Rough figures, taken from calculations and perturbed at random

## fluorite CaF2, nearest-neighbour pair of a vacancy left by a missing Ca atom and an empty Ca lattice site
approximate HSE06 results
remark: the host may rearrange around v_Ca–v_Ca(0); the host may rearrange around v_Ca(0)
E_B (neutral): 1.72 eV

## diamond, complex of the P_C substitutional defect and substitutional Sn on the C site at nearest-neighbour separation
approximate HSE06 results
remark: P_C–Sn_C(-1) may not be converged
binding energy when E_F lies at the conduction band's bottom: -0.59 eV

## silicon, single F interstitial immediately neighbouring S occupying one Si site
approximate HSE06 results
pair binding energy for a Fermi level at the conduction band's bottom: 0.97 eV

## β-Ga2O3, missing Ga atom beside substitutional Zn on the Ga sublattice
approximate HSE06 results
remark: Zn_Ga–v_Ga(-4) may not be converged; Zn_Ga–v_Ga can rearrange into a lower defect; v_Ga can rearrange into a lower defect
association energy for Zn_Ga(-1) + v_Ga(-3) → Zn_Ga–v_Ga(-4): -1.2 eV

## bixbyite In2O3, Zn at a site normally held by In in the first coordination shell of Mo occupying one In site
approximate HSE06 results
energy lowering upon pairing, Mo_In(+3) + Zn_In(-1) → Mo_In–Zn_In(+2): 1.07 eV

## θ-Al2O3, vacancy of O next to a vacancy of O
approximate HSE06 results
remark: v_O–v_O(+4) has rearranged away from the named sites; v_O–v_O(+4) may not be converged
binding energy of the +4 complex: -0.88 eV

## bixbyite Y2O3, substitutional F on the O sublattice next to N on the O site
approximate HSE06 results
binding energy at E_F = mid-gap: 0.47 eV

## 4H-SiC, Ga_Si-O_i pair
approximate HSE06 results
pair binding energy (Ga_Si(-1) + O_i(+1) → Ga_Si–O_i(0)): 1.28 eV

## quartz (SiO2) [P3221], extra Na atom between lattice sites and substitutional C on the Si site on neighbouring sites
approximate HSE06 results
remark: C_Si–Na_i can rearrange into a lower defect
energy released by the reaction C_Si(+1) + Na_i(+1) → C_Si–Na_i(+2): -0.4 eV

## InGaZnO4 [P2/m], Si on Ga's site next to a vacancy of Ga, an ordered alloy
approximate HSE06 results
remark: the host may rearrange around Si_Ga–v_Ga(+1); Si_Ga–v_Ga can rearrange into a lower defect; the host may rearrange around v_Ga(0); v_Ga can rearrange into a lower defect
energy lowering upon pairing, Si_Ga(+1) + v_Ga(0) → Si_Ga–v_Ga(+1): 0.53 eV

## beta-Si3N4, P on Si's site next to interstitial O
approximate HSE06 results
binding energy (positive if they attract) (P_Si(+1) + O_i(0) → P_Si–O_i(+1)): -0.11 eV

## zincite (ZnO), Ga on Zn's site next to Si on Zn's site
approximate HSE06 results
binding energy (positive if they attract) (Ga_Zn(+1) + Si_Zn(+2) → Ga_Zn–Si_Zn(+3)): -0.94 eV

## bulk 2H-MoS2, Cl substituting for S immediately neighbouring the S vacancy
approximate HSE06 results
energy lowering upon pairing, Cl_S(0) + v_S(-1) → Cl_S–v_S(-1): 0.96 eV

## polar orthorhombic HfO2, F_O-La_Hf complex
approximate HSE06 results
neutral binding energy: 5.53 eV

## monoclinic ZrO2, C on the O site paired with a Mg_Zr substitution
approximate HSE06 results
remark: the host may rearrange around C_O(+4)
binding energy (positive if they attract) (C_O(+4) + Mg_Zr(-2) → C_O–Mg_Zr(+2)): 3.38 eV

## Hf0.5Zr0.5O2 in hafnia's polar orthorhombic form, with Hf and Zr in alternate (001) planes, Al on Zr's site next to W on Hf's site
approximate HSE06 results
neutral complex dissociation energy: 2.47 eV